Estimated by a model fitted to DFT

## Fm-3m Al(110) on Fm-3m SnF3(110)
ML-predicted r2SCAN+rVV10 results
remark: this method failed a lab check: work of separation
work of separation W_sep: 1.78 J/m²

## TaO2(110) (P4_2/mnm) deposited on Ta2AlC(0001) (P6_3/mmc)
ML-predicted r2SCAN+rVV10 results
work of separation W_sep: 3.12 J/m²

## MnS(100) (Fm-3m) deposited on Zr3GeO8(001) (I-42m)
ML-predicted r2SCAN+rVV10 results
work of separation W_sep: 1.35 J/m²

## Fm-3m Au(100) on Fm-3m LaS(100)
ML-predicted r2SCAN+rVV10 results
work of separation W_sep: 2.19 J/m²

## Cu(111)/Y-ended YB2(11−21) interface
ML-predicted r2SCAN+rVV10 results
remark: this method has passed no lab check, and failed one on pairs that react
work of separation W_sep: 2.15 J/m²

## W(100) (Im-3m) deposited on Nb2B3(010) (Cmcm)
ML-predicted r2SCAN+rVV10 results
work of separation W_sep: 7.64 J/m²

## Mg3Sb2(10-11) (P-3m1) deposited on CaZn2P2(0001) (P-3m1)
ML-predicted r2SCAN+rVV10 results
work of separation W_sep: 0.65 J/m²

## Nd(0001) (P6_3/mmc) deposited on W(110) (Im-3m)
ML-predicted r2SCAN+rVV10 results
work of separation W_sep: 3.26 J/m²

## P63/mmc AlTi4N3(0001) on Fm-3m TiC(100)
ML-predicted r2SCAN+rVV10 results
work of separation W_sep: 4.28 J/m²

## Ni(001)/C54-type TiSi2(010) interface
ML-predicted r2SCAN+rVV10 results
remark: this method has passed no lab check, and failed one on pairs that react
work of separation W_sep: 4.87 J/m²

## Pt3Sn(111)/CaSnO3(001) interface
ML-predicted r2SCAN+rVV10 results
remark: this method failed a lab check: a work of adhesion's change between two substrates
work of separation W_sep: 1.38 J/m²

## ScSi(010) (Cmcm) deposited on Mg3Sb2(0001) (P-3m1)
ML-predicted r2SCAN+rVV10 results
remark: this method failed a lab check: work of separation
work of separation W_sep: 1.46 J/m²